1. AlCrB$_2$O$_6$ (R-3), (12-32) surface: ML-r2SCAN+U VBM depth below vacuum 6.97 eV
2. Ni$_4$VAlUB$_5$ (P4mm): ML-r2SCAN meta-GGA ħω_p 2.40 eV
3. AuTi3N2 (P63/mmc), (10-13) surface: ML-RPBE ΔE_N (RPBE) -1.71 eV
4. PtGeSe (Pca2$_1$), hydrogen at an interstitial site: ML-HSE06 hybrid DFT (remark: further charges may be stable) (+/0) CTL above the VBM 0.83 eV
5. CaMo2O6 (C2/m), at 300 K: ML-r2SCAN+U isotopically pure lattice thermal conductivity 5.6 W/m·K
6. YKOF$_2$ (Pnma): ML-r2SCAN meta-GGA modulus of rigidity 32.0 GPa
7. PdBi$_2$–ZnSe (001) interface: ML-r2SCAN meta-GGA interfacial energy γ 0.61 J m⁻²
8. P63/mmc CuS(0001) on I-42d CuAlS2(103): ML-r2SCAN+rVV10 with HSE06 band edges (remark: this method failed a lab check) electron barrier height 1.93 eV